Surrogate-model predictions

Compound, Theory, Remark, Work of separation [J/m²]
film of orthorhombic Ti3B4(001) on tetragonal LuPO4(100), ML-estimated r²SCAN+rVV10, this method failed a lab check: work of separation, 1.22